Formula; Symmetry; Method; Estimated band-gap energy [eV]
Bi2AuO5; P4/ncc; ML-HSE06; 0.00
Ca3La4O9; R32; ML-HSE06; 4.83